ML-r2SCAN+rVV10 gives AgInI₂ in I4/mcm a bulk modulus B_0 of 22.0 GPa.

ML-RPBE predicts that the (1 0 0) face of Rb₂Au₃Al₂ in P2₁/c has a H adsorption energy (RPBE) of -0.08 eV.